1. a-Ca0.56Al0.44O1.22: ML-r²SCAN+rVV10 (remark: a learned potential made the glass) density 2.95 g/cm³
2. amorphous Ba60S40 oxide: ML-r²SCAN+rVV10 (remark: a learned potential made the glass) density 4.69 g/cm³
3. α-SrUO4: ML-r²SCAN+rVV10 mean linear thermal expansion at 300 K 9.8 ppm/K
4. LaTe on a ZnTe (001) substrate: ML-r²SCAN with HSE06 band edges (remark: this method failed a lab check) electron barrier 0.96 eV
5. P63/mmc WS2(0001) on Im-3m Mo(100): ML-r²SCAN+rVV10 (remark: this method failed a lab check) work of separation 1.71 J/m²
6. Si1−xGex (x = 0.0625)–Si1−xGex (x = 0.4375) heterointerface, pseudomorphic on GaAs(001): ML-HSE06 with spin–orbit coupling (remark: this method failed a lab check) electron barrier from the first layer into the second 0.33 eV
7. MgSe (R32): ML-G0W0 with spin-orbit coupling estimated band gap 4.18 eV
8. SmAu2Si2 (I4/mmm): ML-r2SCAN resistivity at 300 K 16.2 μΩ cm